Estimates, from a fitted model

For each compound: ML-estimated atomic volume Ω [Å³]; ML-estimated formation enthalpy per atom [eV/atom]
Li2GeTe3, 28.8 -0.60
K(MnSe)2, 25.0 -0.99
K5YC4O12, 14.98 -2.17
Rb6OI4, 41.7 -1.57
Li1.8TiAg0.2F6, 11.22 -3.36
Li2CeSO6, 11.95 -2.53
EuB2, 13.30 -0.45
Ho2Ti2O5Se2, 15.48 -3.10